Approximate values from a learned model for possibly hypothetical materials (not simulated directly).

* AgInS2 (space group Pmc21), Si on In's site: an ML model of the study of a defect (r²SCAN+rVV10, against HSE06's band edges, with one trapped carrier's self-interaction removed) (remark: further charges may be stable) energy of formation of the defect with the Fermi energy at the gap centre, in the growth limit that favours it 0.34 eV
* orthorhombic Mg₃Zn₂O₅ (space group Cmc2₁, orthorhombic), H interstitial (Hᵢ): an ML model of the study of a defect (r²SCAN, against HSE06's band edges, with one trapped carrier's self-interaction removed) (remark: further charges may be stable) energy of formation of the defect with the Fermi energy at the gap centre, in the growth limit that favours it 0.62 eV